These calculated values have been blurred a little, so none is exact

* wurtzite GaN, Al_Ga-Zn_Ga pair: approximate HSE06 energy released by the reaction Al_Ga(0) + Zn_Ga(0) → Al_Ga–Zn_Ga(0) 0.08 eV
* 3C-SiC in F-43m, nearest-neighbour configuration of B on the C sublattice and P occupying one Si site: approximate HSE06 transition level above valence band (+1/0) 0.12 eV
* anatase TiO2, vacancy on the O sublattice paired with N substituting for O at nearest-neighbour distance: approximate HSE06 (remark: N_O–v_O(+7) may not be converged; a level of N_O–v_O may be missing) complex binding energy, N_O(+5) + v_O(+2) → N_O–v_O(+7) -0.77 eV
* InGaZnO4 in P2/m, Sn substituting for In directly beside the O interstitial, an ordered alloy: approximate HSE06 ε(+2/+1) − E_V -0.3 eV